Estimates, from a fitted model

At 300 K, Zn2CO4 has an ML-estimated high-frequency dielectric constant of 2.90.